{"formula": "Si2CN4(100) (Aea2) with a Cs(100) (Im-3m) overlayer", "xc": "ML-r2SCAN+rVV10", "remark": "this method failed a lab check", "work of separation [J/m2]": 0.8}